Surrogate-model predictions

MoS2 (P63/mmc), Ta migration by the interstitial mechanism, bulk 2H, charge +1 by ML-estimated r2SCAN meta-GGA → migration barrier 1.47 eV